Estimated by a model fitted to DFT

theta-Al2O3 (space group C2/m), S on O's site next to Sn on Al's site | estimated HSE06 | pairing energy (neutral pair from neutral constituents, positive means attraction) 0.53 eV
monoclinic hafnium(IV) oxide (space group P21/c, monoclinic), pair made of a F interstitial defect and a N interstitial defect (F_i–N_i) | estimated HSE06 (remark: shallow levels aren't counted) | (2−/4−) thermodynamic transition level above the valence band edge 3.9 eV
quartz (silicon(IV) oxide) (space group P3221, trigonal), pair made of Hf substituting for Si and Zn substituting for Si (HfSi–ZnSi) | surrogate HSE06 (remark: shallow levels aren't counted) | (+/0) thermodynamic transition level above the valence band edge 0.12 eV
aluminium nitride, migration of the C_N–V_N pair, 2- charge state | estimated HSE06 | migration barrier 4.83 eV
germanium, P interstitial migration, neutral charge state | estimated r2SCAN | migration barrier 0.46 eV
aluminium arsenide, pair made of Cl substituting for As and S substituting for As (ClAs–SAs) | ML-estimated HSE06 | pairing energy (neutral pair from neutral constituents, positive means attraction) 0.41 eV
calcium difluoride (space group Fm-3m, cubic), pair made of I substituting for F and a native F interstitial (I_F–F_i) | surrogate HSE06 (remark: shallow levels aren't counted) | (0/−) thermodynamic transition level above the valence band edge 3.42 eV
monoclinic zirconium(IV) oxide, pair made of P substituting for Zr and Si substituting for Zr (PZr–SiZr) | ML-estimated HSE06 (remark: shallow levels aren't counted) | (+/−) thermodynamic transition level above the valence band edge 4.16 eV
bixbyite In2O3 (space group Ia-3), Cu on In's site next to interstitial Be | ML-HSE06 | pairing energy (Cu_In^{0} + Be_i^{2+} -> (Cu_In–Be_i)^{2+}, positive means attraction) 0.68 eV
4H-carborundum, pair made of As substituting for C and an O interstitial defect (As_C–O_i) | ML-predicted HSE06 (remark: shallow levels aren't counted) | (+/−) thermodynamic transition level above the valence band edge 1.96 eV
elemental silicon, migration of the Nb_Si–V_Si pair, neutral charge state | ML-predicted r2SCAN | migration barrier 2.04 eV
Ir (space group Fm-3m), Cr migration by the vacancy mechanism, fcc, on Ir's site, paired with a vacancy of Ir | ML-r2SCAN | migration barrier 2.28 eV
beta-Ga2O3 (space group C2/m), Ta on Ga's site next to interstitial O | estimated HSE06 | pairing energy (Ta_Ga^{2+} + O_i^{0} -> (Ta_Ga–O_i)^{2+}, positive means attraction) 0.34 eV
beta-Si3N4 (space group P63/m), interstitial Cr next to interstitial vanadium (V, which isn't a vacancy) | ML-estimated HSE06 (remark: shallow levels aren't counted) | (−/2−) thermodynamic transition level below the conduction band edge 0.09 eV
GaP (space group F-43m), N migration by the interstitial mechanism, zinc-blende, charge -3 | ML-predicted r2SCAN | migration barrier 1.52 eV
gallium(III) antimonide, pair made of antisite Ga on the Sb sublattice and Li substituting for Ga (GaSb–LiGa) | ML-estimated HSE06 | pairing energy (Ga_Sb^{0} + Li_Ga^{2-} + 2 h⁺ -> (Ga_Sb–Li_Ga)^{0}, positive means attraction) 0.52 eV
Si2N2O (space group Cmc21), Ga on Si's site next to a vacancy of Si | ML-estimated HSE06 (remark: shallow levels aren't counted) | (0/−) thermodynamic transition level above the valence band edge 1.98 eV
hafnium(IV) silicate (space group I41/amd, tetragonal), pair made of As substituting for Hf and B substituting for Si (AsHf–BSi) | surrogate HSE06 | pairing energy (As_Hf^{3-} + B_Si^{-} -> (As_Hf–B_Si)^{4-}, positive means attraction) -0.67 eV
A-lanthanum sesquioxide, pair made of C substituting for O and F substituting for O (CO–FO) | ML-predicted HSE06 | pairing energy (neutral pair from neutral constituents, positive means attraction) 2.15 eV
anatase titanium(IV) oxide (space group I41/amd, tetragonal), pair made of Be substituting for Ti and Hf substituting for Ti (BeTi–HfTi) | ML-HSE06 | pairing energy (neutral pair from neutral constituents, positive means attraction) 0.19 eV
magnesium monoxide, pair made of In substituting for Mg and a native O interstitial (In_Mg–O_i) | surrogate HSE06 | pairing energy (In_Mg^{+} + O_i^{0} -> (In_Mg–O_i)^{+}, positive means attraction) -0.22 eV
zincblende zinc monosulfide (space group F-43m, cubic), pair made of Lu substituting for Zn and Sr substituting for Zn (LuZn–SrZn) | estimated HSE06 | pairing energy (Fermi energy at the valence band edge, positive means attraction) 0.05 eV
quartz-type germanium(IV) oxide, pair made of Al substituting for Ge and Mg substituting for Ge (AlGe–MgGe) | ML-HSE06 | pairing energy (Al_Ge^{-} + Mg_Ge^{2-} -> (Al_Ge–Mg_Ge)^{3-}, positive means attraction) -1.64 eV
rhombohedral LaAlO3 (space group R-3c), Mg on Al's site next to interstitial Cl | ML-predicted HSE06 (remark: shallow levels aren't counted) | (−/2−) thermodynamic transition level above the valence band edge 3.38 eV
rutile tin(IV) oxide (space group P42/mnm, tetragonal), pair made of N substituting for O and Y substituting for Sn (NO–YSn) | estimated HSE06 (remark: shallow levels aren't counted) | (+/−) thermodynamic transition level above the valence band edge 1.44 eV
SnO (space group P4/nmm), Pt migration by the interstitial mechanism, tetragonal, charge 0 | ML-predicted HSE06 | migration barrier 0.9 eV
zinc monoxide, Pd interstitial migration, 3+ charge state | ML-predicted r2SCAN | migration barrier 0.9 eV
zinc-blende SiGe (space group F-43m), As on Si's site next to interstitial Fe, an ordered alloy | ML-predicted HSE06 | pairing energy (Fermi energy at the conduction band edge, positive means attraction) 0.07 eV
cadmium(II) telluride, pair made of Fe substituting for Cd and Fe substituting for Cd (FeCd–FeCd) | surrogate HSE06 | pairing energy (Fe_Cd^{0} + Fe_Cd^{+} -> (Fe_Cd–Fe_Cd)^{+}, positive means attraction) 0.13 eV
zincblende boron nitride, Cr interstitial migration, 2+ charge state | ML-r2SCAN | migration barrier 2.57 eV